# Approximate values from a learned model for real and hypothetical materials (not first-principles results)

monoclinic F5 V1 Zn1 (No. 15)
functional: ML-HSE06
estimated VBM–CBM gap: 3.77 eV

HgBe5I12 (P1)
functional: ML-HSEsol
estimated VBM–CBM gap: 3.40 eV

Tl3PbSe2O9 (Amm2)
functional: ML-HSE06
estimated VBM–CBM gap: 3.03 eV

monoclinic F1 Ge5 H8 O4 Tl1 (No. 4)
functional: ML-HSE06
estimated VBM–CBM gap: 3.87 eV

orthorhombic Al1 O4 Pt1 Sb1 (No. 74)
functional: ML-HSE06
estimated VBM–CBM gap: 0.56 eV

Cs2Mg24Te25 (I-4m2)
functional: ML-G0W0 with spin-orbit coupling
estimated VBM–CBM gap: 3.17 eV

rhombohedral B3 Ca4 N6 Na1 (No. 166)
functional: ML-DD-r2SCANH
estimated VBM–CBM gap: 4.55 eV

orthorhombic Br1 H19 N16 O3 (No. 44)
functional: ML-HSE06
estimated VBM–CBM gap: 4.95 eV

BiSb3Te3 (R3m)
functional: ML-HSE06
estimated VBM–CBM gap: 0.00 eV

monoclinic O2 Sb1 (No. 12)
functional: ML-GW (G0W0 from HSE06)
estimated VBM–CBM gap: 4.21 eV

SbSCl (P3m1)
functional: ML-HSE06
estimated VBM–CBM gap: 1.97 eV

Zr7RuO16 (P1)
functional: ML-DD-r2SCANH with spin-orbit coupling
estimated VBM–CBM gap: 2.76 eV

tetragonal Cd2 Mn4 Se3 Te3 (No. 111)
functional: ML-HSE06
estimated VBM–CBM gap: 2.28 eV

monoclinic C17H14N4S (No. 4)
functional: ML-HSE06
estimated VBM–CBM gap: 3.35 eV

monoclinic Cs1 S1 Se1 Y1 (No. 11)
functional: ML-GW (G0W0 from r2SCAN)
estimated VBM–CBM gap: 3.55 eV

rhombohedral Br6 Cs4 Ge1 (No. 167)
functional: ML-HSE06
estimated VBM–CBM gap: 4.37 eV

monoclinic C12H10Cl2Cu2Co2 (No. 14)
functional: ML-HSE06
estimated VBM–CBM gap: 3.03 eV

monoclinic Ga1 Nb1 O4 (No. 8)
functional: ML-HSE06
estimated VBM–CBM gap: 4.59 eV

orthorhombic Ag2 As1 K1 Se4 (No. 40)
functional: ML-HSE06
estimated VBM–CBM gap: 1.23 eV

monoclinic Cd1 Mg1 Te2 (No. 8)
functional: ML-HSE06
estimated VBM–CBM gap: 2.39 eV

RbCsMnF6 (F-43m)
functional: ML-HSE06
estimated VBM–CBM gap: 5.65 eV

Sr6Bi2AsP (P21/c)
functional: ML-HSE06
estimated VBM–CBM gap: 1.14 eV

tetragonal Al1 O40 Re1 Sr8 Ta10 Tl4 (No. 83)
functional: ML-DD-r2SCANH with spin-orbit coupling
estimated VBM–CBM gap: 2.38 eV

triclinic H1 Hf20 K1 Te8 (No. 1)
functional: ML-HSE06
estimated VBM–CBM gap: 0.00 eV